Estimated by a model fitted to DFT

The Ca–Lu complex (Ca_Hf–Lu_Hf) in hafnium(IV) oxide (HfO2) (Pca2_1) was studied in ML-predicted DFT-HSE06, where its binding energy for neutral defects (energy released on pairing) equals 0.66 eV.